Predictions of a model fitted to DFT for possibly hypothetical materials:

When the In0.125Al0.3125Ga0.5625As/SiGe (Ge content 75%) heterojunction on a (001) GaAs substrate is calculated with ML-HSE06+SOC, the predicted second layer's gap is 0.89 eV.
When the HgMgTe (Hg content 62.5%)/HgMgTe (Hg content 12.5%) heterojunction on a (001) CdTe substrate is calculated with ML-HSE06+SOC, the predicted second layer's gap is 2.35 eV.
We ran ML-HSE06+SOC on the ZnCdTe (Zn content 18.75%)/MgTe heterojunction on a (001) CdTe substrate and found that its predicted second layer's gap is 2.97 eV.
We ran ML-HSE06+SOC on the Si/InAlAs (In content 6.25%) heterojunction on a (001) GaAs substrate and found that its predicted second layer's gap is 1.81 eV.
We ran ML-HSE06+SOC on the In0.1875Al0.125Ga0.6875As0.8125P0.1875/AlP heterojunction on a (001) AlAs substrate and found that its predicted second layer's gap is 1.87 eV.
When the Ge/In0.125Al0.5625Ga0.3125P heterojunction on a (110) AlAs substrate is calculated with ML-HSE06+SOC, the predicted second layer's gap is 2.02 eV.
When the Al0.625Ga0.375As0.5Sb0.5/AlSb heterojunction on a (001) InP substrate is calculated with ML-HSE06+SOC, the predicted second layer's gap is 1.07 eV.
When the AlGaAs (Al content 31.25%)/ZnSe heterojunction on a (001) GaAs substrate is calculated with ML-HSE06+SOC, the predicted second layer's gap is 2.32 eV.
When the In0.125Al0.875As0.0625P0.9375/AlAs heterojunction on a (001) InP substrate is calculated with ML-HSE06+SOC, the predicted second layer's gap is 1.66 eV.
When CdSe0.1875Te0.8125/Hg0.125Mg0.875Te on CdTe(001) is calculated with ML-HSE06+SOC, the predicted second layer's gap is 2.34 eV.
When the InGaAs (In content 12.5%)/Al0.0625Ga0.9375As0.625Sb0.375 heterojunction on a (110) AlAs0.375Sb0.625 substrate is calculated with ML-HSE06+SOC, the predicted second layer's gap is 0.456 eV.
We ran ML-HSE06+SOC on the AlGaAs (Al content 31.25%)/GaPSb (Sb content 12.5%) heterojunction on a (001) GaAs substrate and found that its predicted second layer's gap is 1.49 eV.
When Al0.5625Ga0.4375As/AlAs0.9375P0.0625 on GaAs(110) is calculated with ML-HSE06+SOC, the predicted second layer's gap is 1.99 eV.
We ran ML-HSE06+SOC on InAs0.9375P0.0625/GaAs on Al0.6875Ga0.3125As(001) and found that its predicted second layer's gap is 1.27 eV.
We ran ML-HSE06+SOC on the In0.75Ga0.25As0.625P0.375/CdSeTe (Te content 37.5%) heterojunction on a (110) InAs substrate and found that its predicted second layer's gap is 1.05 eV.
When the AlGaSb (Al content 75%)/AlGaSb (Al content 68.75%) heterojunction on a (001) InAs substrate is calculated with ML-HSE06+SOC, the predicted second layer's gap is 1.30 eV.
We ran ML-HSE06+SOC on the InAsP (P content 68.75%)/AlPSb (Sb content 56.25%) heterojunction on a (001) GaAs substrate and found that its predicted second layer's gap is 1.11 eV.
We ran ML-HSE06+SOC on GaSb/In0.625Ga0.375As on In0.5Al0.5As(001) and found that its predicted second layer's gap is 0.531 eV.
We ran ML-HSE06+SOC on the Al0.25Ga0.75As0.3125P0.6875/In0.1875Ga0.8125As0.625P0.375 heterojunction on a (001) ZnSe substrate and found that its predicted second layer's gap is 1.46 eV.
When the InGaN (In content 12.5%)/AlGaN (Al content 62.5%) heterojunction on a (0001) GaN substrate is calculated with ML-HSE06+SOC, the predicted second layer's gap is 4.32 eV.
When the Ge/ZnHgS (Zn content 62.5%) heterojunction on a (110) GaAs substrate is calculated with ML-HSE06+SOC, the predicted second layer's gap is 1.82 eV.
We ran ML-HSE06+SOC on Al0.875Ga0.125As0.625P0.375/InAs0.1875P0.8125 on InP(001) and found that its predicted second layer's gap is 1.16 eV.
We ran ML-HSE06+SOC on the HgMgSe (Hg content 37.5%)/InGaAs (In content 37.5%) heterojunction on a (110) Zn0.9375Mg0.0625Te substrate and found that its predicted second layer's gap is 0.230 eV.
We ran ML-HSE06+SOC on Zn0.5Cd0.5Se/CdSe0.6875Te0.3125 on InP(110) and found that its predicted second layer's gap is 1.01 eV.